Surrogate-model predictions (not first-principles results)

an ML model of a learned potential gives amorphous As29Te49Se22 a mass density ρm of 5.14 g/cm^3.